Estimated by a model fitted to DFT

## Pmmn CuTe(001) on Im-3m Nb(111)
surrogate r2SCAN+rVV10 results
work of separation: 2.48 J/m2

## P63/mmc ruthenium(10-11) on a Fm-3m potassium hexachloropalladate(IV) (110) substrate
surrogate r2SCAN+rVV10 results
remark: this method failed a lab check: work of separation
work of separation: 1.77 J/m2

## I4/mcm pentatantalum trisilicide (110) on a Cmcm barium zinc oxysulfide (110) substrate
surrogate r2SCAN+rVV10 results
remark: this method failed a lab check: work of separation
work of separation: 2.54 J/m2

## Pm-3m CsCl(100) on Pnma BaH2(100)
surrogate r2SCAN+rVV10 results
work of separation: 0.43 J/m2